# Learned estimates of DFT results for materials that may not exist (not first-principles results)

1. amorphous SiO2-Na2O-CaO-TiO2 (molar ratio 56.8:18.3:21.3:3.6): ML-r²SCAN+rVV10 (remark: a learned potential made the glass) formation energy -2.91 eV/atom
2. ZnCdS (87.5% Zn)/AlAsP (12.5% P) heterojunction grown on GaAs(001): ML-HSE06 with spin–orbit coupling (remark: this method failed a lab check) hole barrier from the first layer into the second -0.91 eV